Estimates, from a fitted model

Columns: ML-estimated highest Γ-point phonon frequency [cm⁻¹]; ML-estimated enthalpy of formation [eV/atom]; ML-estimated total thermal conductivity [W/(m K)]; ML-estimated bulk modulus [gigapascals]
KZr12Os6SN5 | 556 -1.04 4.2 187
As14Pd3 | 266 -0.17 4.8 87
K2Sm3PtBr13 | 219 -1.84 0.50 15.6
Sn0.8Pb0.2Se | 108 -0.44 0.79 43.6
CdHoO3 | 610 -2.62 4.4 140
Si7Ga9 | 373 -0.03 4.5 75
Pd3O6Mn | 675 -0.87 6.6 181
PdCO2 | 1926 -0.90 5.1 26.7
Li2Mn3AlO8 | 684 -2.32 4.2 135
YVS4 | 479 -1.42 2.6 58
NaTiNdO4 | 782 -3.25 2.0 115
Mg5Sn2As6 | 298 -0.48 1.9 53
Bi2TeS2 | 234 -0.27 0.9 40.1
Pr2Te2Se (space group R-3m, no. 166) | 168 -1.86 1.4 49.4
ZnPS | 441 -0.61 4.1 53
SiSe | 485 -0.43 7.0 27.1
Na7N2Cl | 427 -0.52 2.5 30.8
RbSr(GaH4)3 | 1963 -0.20 1.9 12.4
GeSn2O4 | 773 -1.66 2.7 39.0
CaDy2NiO5 (space group Immm, no. 71) | 767 -3.14 2.7 146
BSe3 | 728 -0.21 3.2 17.2
Sr2Pr3H13O13 | 3558 -2.06 1.5 53
Eu3C4 | 1060 -0.25 3.6 64
KAlHP3O10 | 1790 -2.57 1.7 45.3